KLaS2(0001) (R-3m)/Ca4As2O(101) (I4/mmm) interface | ML-r²SCAN+rVV10 with HSE06 band edges | valence band offset of KLaS2 with respect to Ca4As2O -2.3 eV